# Properties predicted by machine learning for known or invented materials

* Cd2NbO6Tb (I4/m), calculated at 300 K: ML-r2SCAN meta-GGA isochoric heat capacity 2.59 MJ/(m³ K)
* Ba3Ge2O7 (I4/mmm), at 300 K: ML-r2SCAN meta-GGA isochoric heat capacity 2.53 MJ/(m³ K)
* EuNbO6Sr2 (C2/c), calculated at 300 K: ML-r2SCAN meta-GGA isochoric heat capacity 2.34 MJ/(m³ K)
* ZnInGaON2 (Cc), at 300 K: ML-r2SCAN meta-GGA isochoric heat capacity 2.47 MJ/(m³ K)
* MgO3Pd (R3), calculated at 300 K: ML-r2SCAN meta-GGA isochoric heat capacity 2.93 MJ/(m³ K)
* F2SeSr2 (I4/mmm), calculated at 300 K: ML-r2SCAN meta-GGA isochoric heat capacity 1.84 MJ/(m³ K)
* IrO6Sr2Ta (P63/mmc), calculated at 300 K: ML-r2SCAN meta-GGA isochoric heat capacity 2.53 MJ/(m³ K)
* C9H15GdO12 (Cc), calculated at 300 K: ML-r2SCAN meta-GGA isochoric heat capacity 2.01 MJ/(m³ K)
* AgAlGeTe4 (I-4), calculated at 300 K: ML-r2SCAN+rVV10 isochoric heat capacity 1.27 MJ/(m³ K)
* Be3O8P2 (P-1), calculated at 300 K: ML-r2SCAN meta-GGA isochoric heat capacity 2.33 MJ/(m³ K)
* NbO4Y (Pnna), calculated at 300 K: ML-r2SCAN meta-GGA isochoric heat capacity 2.48 MJ/(m³ K)
* NdOF (R-3m), at 300 K: ML-r2SCAN meta-GGA isochoric heat capacity 2.39 MJ/(m³ K)